Predictions of a model fitted to DFT for known or invented materials:

Task: estimate the ML-r2SCAN with HSE06 band edges result for lithium incorporated on the strontium sublattice in strontium magnesium tungstate (Sr2MgWO6) (space group No. 14) (remark: further charges may be stable).
Answer: (0/-1) thermodynamic transition level above the valence band edge 1.07 eV

Task: estimate the ML model of the study of a defect (r2SCAN, against HSE06's band edges) result for interstitial sulfur in zinc metastannate (ZnSnO3) (space group No. 161) (remark: further charges may be stable).
Answer: defect formation energy (DFE) with EF at the center of the band gap, under defect-favoring growth conditions 1.00 eV